Estimated by a model fitted to DFT

{"compound": "NaHF2(01-12) [R-3m] grown on NaF(100) [Fm-3m]", "method": "estimated r2SCAN+rVV10", "interfacial work of separation [J/m2]": 0.4}
{"compound": "Al(110) [Fm-3m] grown on NaTmS2(0001) [R-3m]", "method": "estimated r2SCAN+rVV10", "remark": "this method failed a lab check: work of separation", "interfacial work of separation [J/m2]": 0.6}
{"compound": "Fm-3m ScB12(110) on Fm-3m HfO2(110)", "method": "estimated r2SCAN+rVV10", "remark": "this method failed a lab check: work of separation", "interfacial work of separation [J/m2]": 2.9}
{"compound": "NbRh3(100) [Pm-3m] grown on CsF(100) [Fm-3m]", "method": "estimated r2SCAN+rVV10", "remark": "this method failed a lab check: work of separation", "interfacial work of separation [J/m2]": 0.6}